Rough figures, taken from calculations and perturbed at random.

Next is B for Si in plane 5 (site 1, with 1 Ge and 3 Si as neighbours) at a contact of amorphous Ti0.33(Si,Ge)0.67 on Si0.5Ge0.5, sample 4, where approximate r2SCAN (VASP, relaxed) puts the segregation energy E_seg from the bulk at -0.3 eV.
We report the approximate r2SCAN (Ansatz, unrelaxed) segregation energy E_seg from the bulk for the P-for-Si substitution in layer 2 of a-Zr0.50Si0.50/Si interface sample 2 (site 2, NN: 1 Zr + 4 Si) as about -0.35 eV.
Density functional theory with approximate HSE06+SOC puts the segregation energy E_seg from the bulk for substitutional P on Si site 1, coordinated by 2 Ti and 2 Si, on the film side of the interface between Si and amorphous Ti0.50Si0.50 (wide sample 9) at about -0.94 eV.
For the B-on-Si defect in atomic layer 5 (site 2, next to 4 Si atoms) of the Si/amorphous Ti0.50Si0.50 junction, sample 5, the approximate HSE06 (VASP, unrelaxed, k points: 2) segregation energy E_seg from the bulk is about -0.69 eV.
For P substituting for Ge in plane 3 (site 3, 3 Ge and 1 Si neighbors) at the a-Ti0.33(Si,Ge)0.67/Si0.5Ge0.5 interface, sample 4, approximate r2SCAN (VASP, relaxed) gives the segregation energy E_seg from the bulk as 0.1 eV.
At the approximate HSE06+SOC level, the segregation energy E_seg from the bulk for Ga substituting for Ge in plane 3 (site 3, 2 Ge and 2 Si neighbors) at the a-Ti0.50(Si,Ge)0.50/Si0.5Ge0.5 interface, sample 10 is about -0.69 eV.
The segregation energy E_seg from the bulk obtained with approximate HSE06 (VASP, unrelaxed, k points: 2) for P_Si at the a-Ti0.50(Si,Ge)0.50/Si0.5Ge0.5 contact (sample 6, plane 1, site 3, nearest neighbours: 4 Ti, 2 Si) is about -1.4 eV.
In approximate r2SCAN (VASP, relaxed), the segregation energy E_seg from the bulk associated with substitutional C on Si site 5 (6 Ti and 2 Si neighbors) in the film of the amorphous Ti0.50Si0.50/Si contact (sample 7) is about -0.24 eV.
The short answer is that the approximate r2SCAN (Ansatz, unrelaxed) segregation energy E_seg from the bulk for B in a void of the film (site 1, with 3 Ti and 5 Ge as neighbours) at a contact of amorphous Ti0.50Ge0.50 on Ge, sample 2 is -0.68 eV.
Result for the B-for-Si substitution in layer 1 of a-Co0.50Si0.50/Si interface sample 4 (site 3, NN: 3 Co + 2 Si), approximate r2SCAN (Ansatz, on VASP's structure, k points: 4) level, segregation energy E_seg from the bulk: 0.1 eV.
According to approximate HSE06+SOC, the segregation energy E_seg from the bulk for Al in place of Ge in the film of an a-Ti0.50(Si,Ge)0.50-on-Si0.5Ge0.5 contact (site 15 of wide sample 4, coordination 5 Ti + 2 Ge + 2 Si) equals about -1.15 eV.
